Estimated by a model fitted to DFT

{"compound": "3C-SiC", "space_group": "No. 216", "system": "complex of a Si vacancy defect and I substituting for Si", "method": "ML-predicted DFT-HSE06", "binding energy (isolated defects minus complex) for I_Si^{2+} + Vac_Si^{0} ⇌ (I_Si–Vac_Si)^{2+} [eV]": 1.91}
{"compound": "monoclinic HfO2", "system": "complex of a Ni interstitial and Mn substituting for Hf", "method": "ML-estimated DFT-HSE06", "remark": "shallow levels aren't counted", "E(0/-) - E_VBM [eV]": 2.68}